Estimates, from a fitted model

compound | ML-estimated c lattice parameter [ångströms]
NdMn0.95Co1.05Si2 [I4/mmm], 9.82
Mg3AlH3O6 [P63/m], 6.28
Ir4Pt [P63/mmc], 5.76
Cs0.9K2.1Cr2Cl9 [P63/mmc], 15.32
Cr2BN2 [I4/mmm], 8.41
HoGaSi [P6/mmm], 6.75
La4I6O [P63mc], 9.46
Pr2Cu2Sn [P4/mbm], 3.880
ErPdAs2 [P4/nmm], 9.47
Zn2Fe17C2.9N0.2 [R-3m], 8.98
PrAs4O12 [P42/n], 8.83
Rb3P2Au3 [R-3m], 20.63
In1.7Cu0.3Se1.9 [I-42d], 13.77
GdNb6Si5 [R-3m], 8.87
N(Pr2Ge)2 [P42/mnm], 13.30
W0.2Cr0.8Cl4O [I4], 7.19